Rough figures, taken from calculations and perturbed at random.

Result for interstitial arsenic (As<sub>i</sub>) diffusion in InGaZnO<sub>4</sub> (P2/m, ordered crystalline, q=+3), approximate r2SCAN meta-GGA level, upper bound on the migration barrier (within the (0 0 1) plane): about 1.95 eV.
The table lists the approximate r2SCAN meta-GGA free energy of segregation to grain boundaries for Pt dissolved in Ag at 450 K as about 0.04 eV.
Density functional theory with approximate HSE06 hybrid DFT puts the migration barrier (along [0 1 0]) for La migration by the interstitial mechanism in Al2O3 (C2/m, θ-phase, charge +3) at about 2.0 eV.
The metastable transition level above valence band (+1/0) that approximate HSE06 hybrid DFT assigns to the complex formed by an interstitial oxygen atom and a substitutional aluminum atom in diamond cubic Si is about 0.63 eV.
Note on the complex formed by tin at the hafnium position and niobium at the hafnium position in monoclinic HfO<sub>2</sub> (P2<sub>1</sub>/c): binding energy (positive if they attract) (Fermi level at the conduction band's bottom) with approximate HSE06 hybrid DFT is 0.05 eV.
In approximate PBE0, the transition level above valence band (0/-2) associated with the complex formed by an interstitial hydrogen atom and an interstitial hydrogen atom in monoclinic ZrO<sub>2</sub> (P2<sub>1</sub>/c) is about 4.8 eV.
If you need the segregation energy (from the interior of Ge) for O as an interstitial at the interface of Ge on Si0.25Ge0.75(001) (0.79×10¹⁴ per cm²) (remark: the alloy is an ordered stand-in), approximate r2SCAN meta-GGA gives -1.9 eV.
Estimated vacancy formation energy for diffusion of gold-site molybdenum via gold vacancies in Au (Fm-3m, fcc) (approximate r2SCAN meta-GGA): 0.36 eV.
What does approximate HSE06 hybrid DFT give for the migration barrier (in all three dimensions) of interstitial chromium (Cr<sub>i</sub>) diffusion in Sc<sub>2</sub>O<sub>3</sub> (Ia-3, bixbyite, q=+3, unpaired electrons: 3) (remark: r2SCAN's barrier changed by -0.40 eV from the smaller supercell to the larger, so it may not be converged in the cell's size)? 2.33 eV.
With approximate r2SCAN meta-GGA, the lowest energy found relative to the nearest pair (charge +1, 4.9 Å apart) for the complex formed by a phosphorus-on-indium antisite defect and carbon at the phosphorus position in zinc-blende InP is about 0.45 eV.
The approximate r2SCAN meta-GGA result for the partition energy (inside Si0.5Ge0.5 less inside Si) of F_i at the Si<sub>0.5</sub>Ge<sub>0.5</sub>/Si(111) heterointerface (1.95×10¹⁴ per cm²) (remark: the alloy is an ordered stand-in) is about -0.1 eV.
Result for the complex formed by fluorine at the oxygen position and fluorine at the oxygen position in β-Ga<sub>2</sub>O<sub>3</sub> (C2/m), approximate HSE06 hybrid DFT level, binding energy (positive if they attract) (Fermi level at mid-gap): -0.2 eV.
The entry for LaOCl on PtSeS records the approximate r2SCAN+rVV10 with HSE06 band edges electron barrier from the lower sheet into the upper as about 2.44 eV.
This section concerns Ta migration by the vacancy mechanism in TiO2 (I41/amd, anatase, on Ti's site, paired with a vacancy of Ti, charge -3) (remark: The r2SCAN search in 96 sites also met a path whose top is at only about 2.3 eV), whose migration barrier (along [1 0 0]) in approximate HSE06 hybrid DFT is 2.84 eV.
The approximate r2SCAN meta-GGA result for the migration barrier (in all three dimensions) of Nb migration by the vacancy mechanism in TaC (Fm-3m, rock-salt, on Ta's site, paired with a vacancy of Ta) is 5.47 eV.
